Machine-learning estimates, not calculations

formula, space group, case, functional, result
monoclinic ZrO2, P21/c, In_Zr-K_Zr pair, ML-predicted HSE06, binding energy of the 0 complex 0.91 eV
HfO2, Pca21, N interstitial beside an As_Hf substitution, ML-predicted HSE06, binding energy of the pair in charge state -2 0.58 eV
4H-SiC, P63mc, Zn at a site normally held by Si adjacent to Sc occupying one C site, ML-predicted HSE06, reaction energy gain for Sc_C(+2) + Zn_Si(-1) → Sc_C–Zn_Si(+1) 2.7 eV
wurtzite AlN, -, Mn_Al-Zr_Al pair, ML-HSE06, "complex binding energy, Mn_Al(+1) + Zr_Al(+1) → Mn_Al–Zr_Al(+2) -0.34 eV"
BN, F-43m, "Ge on interstitial sites in charge state -2, zinc-blende", ML-r2SCAN, diffusion barrier 2.36 eV
β-Ga2O3, -, complex of substitutional Y on the Ga site and one Si atom in place of a host Ga atom at nearest-neighbour separation, ML-HSE06, binding energy (positive if they attract) (between neutral defects) 0.1 eV